Estimates for ideal, clean interfaces

1. monoclinic NbSb₂(001)/A15 Nb₃Te(100) junction: ML-predicted r2SCAN+rVV10 work of separation 3.4 J/m²
2. cubic RbCl(100)/monoclinic Cu₂SiSe₃(010) junction: ML-predicted r2SCAN+rVV10 work of separation 0.2 J/m²
3. P6/mmm LaZn5(0001) on Pm-3m ScRh3(110): ML-predicted r2SCAN+rVV10 work of separation 3.8 J/m²
4. Pm-3m LaSn3(111) on Fd-3m Ge(111): ML-predicted r2SCAN+rVV10 (remark: this method failed a lab check: work of separation) work of separation 1.8 J/m²
5. cubic SrMg(111)/B2 TiRe(111) junction: ML-predicted r2SCAN+rVV10 work of separation 2.9 J/m²
6. Ce(001) on LiTaO3(11−20) (lithium niobate structure): ML-predicted r2SCAN+rVV10 (remark: this method failed a lab check: a work of adhesion's change between two substrates) work of separation 2 J/m²
7. bcc Na(100)/cubic TiIr₃(100) junction: ML-predicted r2SCAN+rVV10 work of separation 1.9 J/m²
8. orthorhombic KAuO₂(010)/zinc-blende BeTe(110) junction: ML-predicted r2SCAN+rVV10 work of separation 0.2 J/m²
9. I41md TaP(001) on P63/mmc C(0001): ML-predicted r2SCAN+rVV10 work of separation 1.7 J/m²
10. cubic Mg₂Ge(110)/monoclinic HfS₃(001) junction: ML-predicted r2SCAN+rVV10 work of separation 0.7 J/m²
11. tetragonal W₂B(101)/perovskite YCrO₃(001) junction: ML-predicted r2SCAN+rVV10 (remark: this method failed a lab check: work of separation) work of separation 2.9 J/m²
12. Zr(0001) deposited on ZrC(001) (rock salt type): ML-predicted r2SCAN+rVV10 (remark: this method has passed no lab check, and failed one on pairs that react) work of separation 3 J/m²
13. bcc Nb(110)/B2 HoRh(110) junction: ML-predicted r2SCAN+rVV10 work of separation 3.7 J/m²
14. cubic YbHg(110)/post-perovskite CaPtO₃(110) junction: ML-predicted r2SCAN+rVV10 (remark: this method failed a lab check: work of separation) work of separation 4.1 J/m²
15. P63/m Nb3S4(10-10) on P213 PdGa(110): ML-predicted r2SCAN+rVV10 work of separation 1.7 J/m²
16. W(110) on Li2O(111) (antifluorite structure): ML-predicted r2SCAN+rVV10 (remark: this method failed a lab check: a work of adhesion's change between two substrates) work of separation 0.5 J/m²